Rough figures, taken from calculations and perturbed at random

1. baddeleyite-type HfO2, complex of Ti at a Hf site and Zr at a Hf site: approximate HSE06 binding energy of the -2 complex 0.39 eV